Surrogate-model predictions

crystal & functional & remark & result \\
\hline
fcc Co(110)/Ta$_{5}$Si$_{3}$(110) stack & ML-estimated r²SCAN+rVV10 & - & work of interfacial separation 5.11 J/m2 \\
HfIr$_{3}$(100)/Sc$_{2}$C(0001) stack & ML-estimated r²SCAN+rVV10 & - & work of interfacial separation 5.17 J/m2 \\
ZrAl$_{3}$(001)/TaO$_{2}$(100) stack & ML-estimated r²SCAN+rVV10 & - & work of interfacial separation 1.97 J/m2 \\
Ti$_{3}$AlN(111)/PdCu$_{3}$(111) stack & ML-estimated r²SCAN+rVV10 & - & work of interfacial separation 3.87 J/m2 \\
P63/mmc Ti2AlC(0001) on Pa-3 PdSb2(111) & ML-estimated r²SCAN+rVV10 & - & work of interfacial separation 3.39 J/m2 \\
I41/amd Sn(101) on Pnma Co2Si(100) & ML-estimated r²SCAN+rVV10 & - & work of interfacial separation 3.28 J/m2 \\
Re(10-10)/Ni$_{2}$Si(101) stack & ML-estimated r²SCAN+rVV10 & - & work of interfacial separation 4.82 J/m2 \\
P4/mmm MnGa(001) on Pm-3m CoAl(110) & ML-estimated r²SCAN+rVV10 & - & work of interfacial separation 4.04 J/m2 \\
Hf(0001)/AuSn$_{4}$(010) stack & ML-estimated r²SCAN+rVV10 & - & work of interfacial separation 2.94 J/m2 \\
TiSi-terminated Mn5Si3-type Ti$_{5}$Si$_{3}$(10−11) covered by K(110) & ML-estimated r²SCAN+rVV10 & this method has passed no lab check, and failed one on pairs that react & work of separation (WoS) 0.94 J/m2 \\
Os(0001) on Mo2B(101) (CuAl2 structure) & ML-estimated r²SCAN+rVV10 & this method has passed no lab check, and failed one on pairs that react & work of separation (WoS) 5.39 J/m2 \\
NbAs(103)/Ti$_{3}$AlN(110) stack & ML-estimated r²SCAN+rVV10 & - & work of interfacial separation 3.68 J/m2 \\
GdSb(100)/LaZn(111) stack & ML-estimated r²SCAN+rVV10 & - & work of interfacial separation 1.86 J/m2 \\
ZrSe$_{3}$(001)/GdAlO$_{3}$(100) stack & ML-estimated r²SCAN+rVV10 & - & work of interfacial separation 0.7 J/m2 \\
SrMoO$_{4}$(112)/TlErS$_{2}$(0001) stack & ML-estimated r²SCAN+rVV10 & - & work of interfacial separation 0.26 J/m2 \\
P-421c Pd4S(100) on P-3m1 NiTe2(0001) & ML-estimated r²SCAN+rVV10 & - & work of interfacial separation 1.95 J/m2 \\
R-3c RhF3(01-12) on Pnnm FeP2(010) & ML-estimated r²SCAN+rVV10 & - & work of interfacial separation 2.13 J/m2 \\
Cs$_{2}$S$_{3}$(010)/NaYS$_{2}$(10-14) stack & ML-estimated r²SCAN+rVV10 & - & work of interfacial separation 0.52 J/m2 \\
TiNiSn(110)/CuCrO$_{2}$(1-102) stack & ML-estimated r²SCAN+rVV10 & - & work of interfacial separation 1.79 J/m2 \\
Ba$_{2}$PCl(10-14)/Mg$_{2}$SiO$_{4}$(100) stack & ML-estimated r²SCAN+rVV10 & - & work of interfacial separation 1.25 J/m2 \\
FeBO$_{3}$(10-11)/PbBr$_{2}$(100) stack & ML-estimated r²SCAN+rVV10 & - & work of interfacial separation 0.65 J/m2 \\
Cr(100)/trigonal La$_{2}$O$_{3}$(01-11) stack & ML-estimated r²SCAN+rVV10 & this method failed a lab check: work of separation & work of interfacial separation 1.19 J/m2 \\
PtAl(110)/Si$_{2}$N$_{2}$O(110) stack & ML-estimated r²SCAN+rVV10 & this method failed a lab check: work of separation & work of interfacial separation 2.38 J/m2 \\
YF$_{3}$(101)/tetragonal PbTiO$_{3}$(100) stack & ML-estimated r²SCAN+rVV10 & - & work of interfacial separation 0.82 J/m2 \\
I4/mcm CuAl2(101) on P63/mmc Ti2GaN(0001) & ML-estimated r²SCAN+rVV10 & - & work of interfacial separation 3.9 J/m2 \\
RuSi(100)/Li$_{2}$AgSb(100) stack & ML-estimated r²SCAN+rVV10 & - & work of interfacial separation 2.24 J/m2 \\
CaI$_{2}$(0001)/MoO$_{3}$(100) stack & ML-estimated r²SCAN+rVV10 & - & work of interfacial separation 0.15 J/m2 \\
Al3Sc(111) on GeO2(0001) (quartz structure) & ML-estimated r²SCAN+rVV10 & this method failed a lab check: a work of adhesion's change between two substrates & work of separation (WoS) 0.58 J/m2 \\
Re(0001)/Pd$_{7}$Se$_{2}$(001) stack & ML-estimated r²SCAN+rVV10 & - & work of interfacial separation 3.42 J/m2 \\
Sr$_{2}$NBr(0001)/CaCd$_{2}$As$_{2}$(0001) stack & ML-estimated r²SCAN+rVV10 & - & work of interfacial separation 0.28 J/m2 \\
AlAs(110)/SrBi$_{2}$Ta$_{2}$O$_{9}$(100) stack & ML-estimated r²SCAN+rVV10 & - & work of interfacial separation 1.38 J/m2 \\
TiRe(110)/Sr(10-11) stack & ML-estimated r²SCAN+rVV10 & - & work of interfacial separation 2.03 J/m2 \\